# A fitted model's guesses (not simulated directly)

KS3 (Pa-3) by ML-r2SCAN, quasi-harmonic to first order → αV/3 at 300 K (r2SCAN) 32.9 ppm/°C
YScIr2 (Fm-3m) by ML-DFT-r2SCAN → direction-averaged coefficient of linear thermal expansion (CLTE) at 300 K 8.4 ppm/°C
O11PbTe5 (C2/c, no. 15) by ML-DFT-r2SCAN → direction-averaged coefficient of linear thermal expansion (CLTE) at 300 K 13.5 ppm/°C
SrIn4Ge2 (strontium indium germanide) (Cmmm, no. 65) by ML-r2SCAN, quasi-harmonic to first order → αV/3 at 300 K (r2SCAN) 21.2 ppm/°C
Nb4Fe7Si (P-3m1) by ML-r2SCAN, quasi-harmonic to first order → αV/3 at 300 K (r2SCAN) 7.6 ppm/°C
V2Mn2C3 (vanadium manganese carbide) (R-3m, no. 166) by ML-DFT-r2SCAN → direction-averaged coefficient of linear thermal expansion (CLTE) at 300 K 7.7 ppm/°C
YTi3SnAu intermetallic (R-3m, no. 166) by ML-DFT-r2SCAN → direction-averaged coefficient of linear thermal expansion (CLTE) at 300 K 9.8 ppm/°C
Pb2Sb2O7 (Fd-3m) by ML-DFT-r2SCAN → direction-averaged coefficient of linear thermal expansion (CLTE) at 300 K 8.5 ppm/°C
Mg5Ni6Ge (magnesium nickel germanide) (Immm, no. 71) by ML-r2SCAN, quasi-harmonic to first order → αV/3 at 300 K (r2SCAN) 15.5 ppm/°C
Ti2Si (I4/mmm) by ML-r2SCAN, quasi-harmonic to first order → αV/3 at 300 K (r2SCAN) 7.8 ppm/°C
Cu4NiIr (P2/m) by ML-r2SCAN, quasi-harmonic to first order → αV/3 at 300 K (r2SCAN) 12.0 ppm/°C
KFe4N4 (potassium iron nitride) (Cmmm, no. 65) by ML-DFT-r2SCAN → direction-averaged coefficient of linear thermal expansion (CLTE) at 300 K 9.6 ppm/°C